| formula | space group | method | energy separation between the two lowest conduction bands [eV] |
|---|---|---|---|
| BaHf₄As₆O₂₄ | P1 | ML-r2SCAN meta-GGA | 0.5 |
| Sn₃Ca₃Ba₄Se₆S₆ | Pmn2₁ | ML-r²SCAN+rVV10 | 0.0 |